Learned estimates of DFT results (not first-principles results)

orthorhombic AuSn₄(010)/cubic Ge(110) stack
functional: ML-r2SCAN+rVV10
remark: this method failed a lab check
work per unit area to separate the interface into two free surfaces: 1.3 J/m^2

rhombohedral LiRhO₂(10-14)/tetragonal CuInSe₂(110) stack
functional: ML-r2SCAN+rVV10
remark: this method failed a lab check
work per unit area to separate the interface into two free surfaces: 1.1 J/m^2

I4/mmm Bi2O2Te(101) on Fm-3m MgS(100)
functional: ML-r2SCAN+rVV10
remark: this method failed a lab check
work per unit area to separate the interface into two free surfaces: 0.4 J/m^2

fcc Pt(110)/rhombohedral KBrO₃(11-20) stack
functional: ML-r2SCAN+rVV10
remark: this method failed a lab check
work per unit area to separate the interface into two free surfaces: 0.9 J/m^2

orthorhombic Fe₃Al₂Si₄(010)/defect chalcopyrite ZnIn₂Se₄(100) stack
functional: ML-r2SCAN+rVV10
remark: this method failed a lab check
work per unit area to separate the interface into two free surfaces: 1.4 J/m^2

trigonal SiO₂(01-11)/cubic SnO(110) stack
functional: ML-r2SCAN+rVV10
remark: this method failed a lab check
work per unit area to separate the interface into two free surfaces: 1.3 J/m^2

P4/nmm PrOBr(001) on Fm-3m CoO(100)
functional: ML-r2SCAN+rVV10
remark: this method failed a lab check
work per unit area to separate the interface into two free surfaces: 0.4 J/m^2

Pm-3m YPt3(111) on Cmc21 Sr2Ta2O7(010)
functional: ML-r2SCAN+rVV10
remark: this method failed a lab check
work per unit area to separate the interface into two free surfaces: 1.2 J/m^2

cubic HfN(100)/orthorhombic Ba₂ZnBi₂(010) stack
functional: ML-r2SCAN+rVV10
remark: this method failed a lab check
work per unit area to separate the interface into two free surfaces: 0.8 J/m^2

Fd-3m NdMg2(111) on P2/c LuTaO4(010)
functional: ML-r2SCAN+rVV10
remark: this method failed a lab check
work per unit area to separate the interface into two free surfaces: 1.2 J/m^2

hexagonal Zr(10-10)/wurtzite-stannite Cu₂MgSiSe₄(110) stack
functional: ML-r2SCAN+rVV10
remark: this method failed a lab check
work per unit area to separate the interface into two free surfaces: 2.2 J/m^2

cubic CaSe(100)/hexagonal Na₃P(0001) stack
functional: ML-r2SCAN+rVV10
remark: this method failed a lab check
work per unit area to separate the interface into two free surfaces: 0.5 J/m^2

trigonal SrMg₂Sb₂(10-11)/monoclinic Y₂Si₂O₇(110) stack
functional: ML-r2SCAN+rVV10
remark: this method failed a lab check
work per unit area to separate the interface into two free surfaces: 0.8 J/m^2

pyroxene-type BiGaO₃(100)/hexagonal MoTe₂(0001) stack, coincidence cell 2
functional: ML-r2SCAN+rVV10
remark: this method failed a lab check
work per unit area to separate the interface into two free surfaces: 0.4 J/m^2

cubic GaAs(110)/cubic ThN(111) stack
functional: ML-r2SCAN+rVV10
remark: this method failed a lab check
work per unit area to separate the interface into two free surfaces: 2.4 J/m^2

Fm-3m Cs2TeCl6(110) on P-1 HfZrO4(001) [baddeleyite (001)]
functional: ML-r2SCAN+rVV10
remark: this method failed a lab check
work per unit area to separate the interface into two free surfaces: 0.5 J/m^2

body-centered tetragonal In(001)/trigonal Si₃N₄(10-10) stack
functional: ML-r2SCAN+rVV10
remark: this method failed a lab check
work per unit area to separate the interface into two free surfaces: 1.6 J/m^2

I4/mmm TiAl3(101) on P2/c InTaO4(110)
functional: ML-r2SCAN+rVV10
remark: this method failed a lab check
work per unit area to separate the interface into two free surfaces: 2.4 J/m^2

cubic CdF₂(110)/corundum-type Mg₄Nb₂O₉(0001) stack
functional: ML-r2SCAN+rVV10
remark: this method failed a lab check
work per unit area to separate the interface into two free surfaces: 1.5 J/m^2

cubic TaN(100)/CsCl-type TmTl(100) stack, coincidence cell 3
functional: ML-r2SCAN+rVV10
remark: this method failed a lab check
work per unit area to separate the interface into two free surfaces: 2.8 J/m^2

marcasite-type CuSe₂(101)/cubic GaAs(100) stack
functional: ML-r2SCAN+rVV10
remark: this method failed a lab check
work per unit area to separate the interface into two free surfaces: 1.1 J/m^2

tetragonal TiH₂(112)/orthorhombic Si₂CN₄(100) stack
functional: ML-r2SCAN+rVV10
remark: this method failed a lab check
work per unit area to separate the interface into two free surfaces: 1.6 J/m^2

orthorhombic YGe₃(010)/rhombohedral Ba₃As₂O₈(0001) stack
functional: ML-r2SCAN+rVV10
remark: this method failed a lab check
work per unit area to separate the interface into two free surfaces: 0.9 J/m^2

P21/c SrNb2O6(010) on I-42d CuInSe2(110)
functional: ML-r2SCAN+rVV10
remark: this method failed a lab check
work per unit area to separate the interface into two free surfaces: 0.6 J/m^2